Machine-learning estimates, not calculations

* Na(110) on PtCoO2(11−20) (delafossite structure): ML-estimated r2SCAN+rVV10 (remark: this method has passed no lab check, and failed one on pairs that react) work of separation (WoS) 1.6 J m⁻²